Estimated by a model fitted to DFT

ML-predicted r2SCAN+rVV10 gives tetragonal PbTiO₃(100) on a Na₂O(110) substrate a separation work of 2.25 J m-2.
ML-predicted r2SCAN+rVV10 gives Ca₂SnO₄(111) on a CuCrO₂(011̄2) substrate a separation work of 1.4 J m-2.
ML-predicted r2SCAN+rVV10 gives C2/m Pt3Si(11-1) on F-43m ZnSe(110) (remark: this method failed a lab check: work of separation) a separation work of 1.23 J m-2.
ML-predicted r2SCAN+rVV10 gives ScF₃(110) on a tetragonal PbTiO₃(210) substrate a separation work of 0.93 J m-2.
ML-predicted r2SCAN+rVV10 gives TiSi₂(010) [Fddd] on a Ti₃AlN(110) substrate a separation work of 4.22 J m-2.
ML-predicted r2SCAN+rVV10 gives AlGaN₂(010) [wurtzite (10-10)] on a rhombohedral Ga₂O₃(101̄1) substrate a separation work of 2.19 J m-2.
ML-predicted r2SCAN+rVV10 gives IrO₂(100) on a KTaO₃(110) substrate (remark: this method failed a lab check: work of separation) a separation work of 2.1 J m-2.
ML-predicted r2SCAN+rVV10 predicts that KLuS₂(101̄4) on a Li₃As(101̄0) substrate has a separation work of 0.56 J m-2.
ML-predicted r2SCAN+rVV10 predicts that CuTe(001) on a BaO₂H₂(001) substrate (remark: this method failed a lab check: work of separation) has a separation work of 0.3 J m-2.
ML-predicted r2SCAN+rVV10 gives Cr(110) on a Na(110) substrate a separation work of 1.47 J m-2.
ML-predicted r2SCAN+rVV10 gives C2/c Bi2Ti4O11(20-1) on P-3m1 Sm2O2S(0001) a separation work of 0.92 J m-2.
ML-predicted r2SCAN+rVV10 gives FeAl₆(100) on a CrO₂(110) substrate a separation work of 2.83 J m-2.
ML-predicted r2SCAN+rVV10 predicts that LaOS(201) on a KHoS₂(101̄4) substrate has a separation work of 0.76 J m-2.
ML-predicted r2SCAN+rVV10 predicts that Ru(101̄0) on a LiGa(100) substrate has a separation work of 3.07 J m-2.
ML-predicted r2SCAN+rVV10 predicts that hexagonal La(0001) on a Hf(101̄1) substrate has a separation work of 2.5 J m-2.
ML-predicted r2SCAN+rVV10 predicts that MnPt(001) on a TaC(100) substrate has a separation work of 2.97 J m-2.
ML-predicted r2SCAN+rVV10 gives ScNi₂(100) on a β-W(100) substrate a separation work of 5.71 J m-2.
ML-predicted r2SCAN+rVV10 predicts that Ta₂Se(001) on a Cu₃Sn(001) substrate has a separation work of 0.58 J m-2.
ML-predicted r2SCAN+rVV10 predicts that BaAg₅(112̄1) on a Mo₅Si₃(101) substrate has a separation work of 2.55 J m-2.
ML-predicted r2SCAN+rVV10 predicts that Ti₂N(210) on a LaMg₂(111) substrate has a separation work of 2.5 J m-2.
ML-predicted r2SCAN+rVV10 predicts that NdGa₂(0001) on an AuSn(101̄0) substrate has a separation work of 2.22 J m-2.
ML-predicted r2SCAN+rVV10 gives P63/mmc La(0001) on P63/mmc GaS(0001) (remark: this method failed a lab check: work of separation) a separation work of 1.06 J m-2.
ML-predicted r2SCAN+rVV10 predicts that CuAl₂(101) on a Ga₄GeO₈(201̄) substrate (remark: this method failed a lab check: work of separation) has a separation work of 1.01 J m-2.
ML-predicted r2SCAN+rVV10 predicts that AlInAs₂(112) [zincblende (110)] on an InP(110) substrate has a separation work of 1.69 J m-2.
ML-predicted r2SCAN+rVV10 gives NaN₃(112̄0) on an AlP(110) substrate a separation work of 0.71 J m-2.
ML-predicted r2SCAN+rVV10 gives P63/mmc Ru(10-10) on I41/a CaZnF4(101) (remark: this method failed a lab check: work of separation) a separation work of 1.17 J m-2.
ML-predicted r2SCAN+rVV10 gives WC(101̄1) on a Ni₂Ge(100) substrate a separation work of 4.18 J m-2.
ML-predicted r2SCAN+rVV10 predicts that MnPd(110) on a PrMg(110) substrate has a separation work of 2.59 J m-2.
ML-predicted r2SCAN+rVV10 predicts that rhombohedral Al₂O₃(011̄2) on a Ca₂V₂O₇(101) substrate has a separation work of 1.26 J m-2.
ML-predicted r2SCAN+rVV10 gives YPt₃(111) on an Y₂C(0001) substrate a separation work of 3.53 J m-2.
ML-predicted r2SCAN+rVV10 gives RuO₂(100) on a Pd(100) substrate a separation work of 1.92 J m-2.
ML-predicted r2SCAN+rVV10 predicts that hexagonal CdSe(101̄0) on an Ag₂BaSnS₄(001) substrate has a separation work of 0.47 J m-2.